Calculated results with some random noise added

approximate HSE06 gives B substituting for C neighboring B substituting for Si (B_{C}–B_{Si}) in 4H-silicon carbide an E(0/1-) - E_VBM of 1.19 eV.